ML estimates for real and hypothetical materials (not calculations):

With ML-r2SCAN meta-GGA, we obtain for Ti3Fe on an amorphous Al2O3 substrate (remark: a learned potential made the glass; this method failed a lab check) an effective workfunction Φ_eff of 3.67 eV.
Calculations on Hf3Cr on an amorphous HfSiO4 substrate with ML-r2SCAN meta-GGA (remark: a learned potential made the glass; this method failed a lab check) yield an effective workfunction Φ_eff of 3.90 eV.
Calculations on ZrSc on an amorphous ZrO2 substrate with ML-r2SCAN meta-GGA (remark: a learned potential made the glass; this method failed a lab check) yield an effective workfunction Φ_eff of 3.63 eV.
With ML-r2SCAN meta-GGA, we obtain for Co3Lu on an amorphous Al2O3 substrate (remark: a learned potential made the glass; this method failed a lab check) an effective workfunction Φ_eff of 3.63 eV.
With ML-r2SCAN meta-GGA, we obtain for crystalline Mo3VC4 on an amorphous ZrO2 substrate (remark: a learned potential made the glass; this method failed a lab check) an effective workfunction Φ_eff of 4.22 eV.
Calculations on GaOs on an amorphous SiO2 substrate with ML-r2SCAN meta-GGA (remark: a learned potential made the glass; this method failed a lab check) yield an effective workfunction Φ_eff of 4.21 eV.
With ML-r2SCAN meta-GGA, we obtain for crystalline Cu3AlN4 on an amorphous ZrO2 substrate, with 2 O/nm² at the interface (remark: a learned potential made the glass; this method failed a lab check) an effective workfunction Φ_eff of 4.21 eV.
With ML-r2SCAN meta-GGA, we obtain for crystalline ZrMgC2 on an amorphous Al2O3 substrate (remark: a learned potential made the glass; this method failed a lab check) an effective workfunction Φ_eff of 3.50 eV.
With ML-r2SCAN meta-GGA, we obtain for Tl3Cu on amorphous Al2O3 (remark: a learned potential made the glass; this method failed a lab check) an effective workfunction Φ_eff of 3.79 eV.
With ML-r2SCAN meta-GGA, we obtain for AuMo on an amorphous Al2O3 substrate (remark: a learned potential made the glass; this method failed a lab check) an effective workfunction Φ_eff of 4.51 eV.
Calculations on Re3Cu on amorphous Al2O3 with ML-r2SCAN meta-GGA (remark: a learned potential made the glass; this method failed a lab check) yield an effective workfunction Φ_eff of 4.20 eV.
Calculations on Ir3Co on an amorphous ZrO2 substrate with ML-r2SCAN meta-GGA (remark: a learned potential made the glass; this method failed a lab check) yield an effective workfunction Φ_eff of 4.79 eV.